Within ML-HSE06 with spin–orbit coupling, the GaSb$_{0.9375}$As$_{0.0625}$–In$_{0.25}$Ga$_{0.75}$As$_{0.5625}$Sb$_{0.4375}$ heterointerface, strained to InP (001) (remark: this method failed a lab check) is found to have a conduction band lineup (second layer measured from the first layer) of -0.52 eV.
Within ML-HSE06 with spin–orbit coupling, In0.75Ga0.25As/In0.0625Al0.6875Ga0.25Sb on InAs(001) (remark: this method failed a lab check) is found to have a conduction band lineup (second layer measured from the first layer) of 1.35 eV.
Si0.5625Ge0.4375/Al0.75Ga0.25As0.8125Sb0.1875 on Ge(110) was studied in ML-HSE06 with spin–orbit coupling (remark: this method failed a lab check), where its conduction band lineup (second layer measured from the first layer) equals 0.17 eV.
Within ML-HSE06 with spin–orbit coupling, the In$_{0.4375}$Ga$_{0.5625}$As$_{0.9375}$Sb$_{0.0625}$–CdSe heterointerface, strained to ZnTe (001) (remark: this method failed a lab check) is found to have a conduction band lineup (second layer measured from the first layer) of 0.17 eV.
Within ML-HSE06 with spin–orbit coupling, In0.9375Ga0.0625As/InAs0.4375P0.5625 on GaSb(001) (remark: this method failed a lab check) is found to have a conduction band lineup (second layer measured from the first layer) of 0.28 eV.
Within ML-HSE06 with spin–orbit coupling, the ZnTe$_{0.375}$S$_{0.625}$–Ga$_{0.5}$Al$_{0.5}$As heterointerface, strained to GaAs (110) (remark: this method failed a lab check) is found to have a conduction band lineup (second layer measured from the first layer) of 0.30 eV.
Within ML-HSE06 with spin–orbit coupling, the Al$_{0.25}$Ga$_{0.75}$As$_{0.8125}$P$_{0.1875}$–Al$_{0.3125}$Ga$_{0.6875}$As$_{0.9375}$Sb$_{0.0625}$ heterointerface, strained to InP (001) (remark: this method failed a lab check) is found to have a conduction band lineup (second layer measured from the first layer) of -0.04 eV.
Within ML-HSE06 with spin–orbit coupling, the GaSb$_{0.5625}$As$_{0.4375}$–Al$_{0.9375}$In$_{0.0625}$Sb heterointerface, strained to In$_{0.875}$Al$_{0.125}$As (001) (remark: this method failed a lab check) is found to have a conduction band lineup (second layer measured from the first layer) of 0.68 eV.
Within ML-HSE06 with spin–orbit coupling, the Ga$_{0.125}$Al$_{0.875}$Sb–In$_{0.3125}$Al$_{0.6875}$As$_{0.9375}$P$_{0.0625}$ heterointerface, strained to GaSb (001) (remark: this method failed a lab check) is found to have a conduction band lineup (second layer measured from the first layer) of -0.56 eV.
Within ML-HSE06 with spin–orbit coupling, CdSe0.875Te0.125/In0.5625Ga0.4375As on GaSb(110) (remark: this method failed a lab check) is found to have a conduction band lineup (second layer measured from the first layer) of -0.43 eV.
Within ML-HSE06 with spin–orbit coupling, In0.0625Al0.6875Ga0.25Sb/In0.3125Al0.6875Sb on GaSb(110) (remark: this method failed a lab check) is found to have a conduction band lineup (second layer measured from the first layer) of -0.04 eV.
Within ML-HSE06 with spin–orbit coupling, AlAs0.125Sb0.875/In0.1875Al0.8125As on GaSb(001) (remark: this method failed a lab check) is found to have a conduction band lineup (second layer measured from the first layer) of -0.48 eV.
Within ML-HSE06 with spin–orbit coupling, the ZnTe–Mg$_{0.6875}$Hg$_{0.3125}$Se heterointerface, strained to GaSb (001) (remark: this method failed a lab check) is found to have a conduction band lineup (second layer measured from the first layer) of -1.10 eV.
Within ML-HSE06 with spin–orbit coupling, the Ge$_{0.0625}$Si$_{0.9375}$–Ge$_{0.25}$Si$_{0.75}$ heterointerface, strained to Si$_{0.5}$Ge$_{0.5}$ (001) (remark: this method failed a lab check) is found to have a conduction band lineup (second layer measured from the first layer) of 0.16 eV.
Within ML-HSE06 with spin–orbit coupling, the Zn$_{0.9375}$Cd$_{0.0625}$O–Ga$_{0.9375}$In$_{0.0625}$N heterointerface, strained to Al$_{0.5625}$Ga$_{0.4375}$N (0001) (remark: this method failed a lab check) is found to have a conduction band lineup (second layer measured from the first layer) of 0.36 eV.
the In$_{0.1875}$Ga$_{0.8125}$As$_{0.0625}$Sb$_{0.9375}$–MgTe$_{0.0625}$Se$_{0.9375}$ heterointerface, strained to Al$_{0.5625}$Ga$_{0.4375}$Sb (001) was studied in ML-HSE06 with spin–orbit coupling (remark: this method failed a lab check), where its conduction band lineup (second layer measured from the first layer) equals 0.53 eV.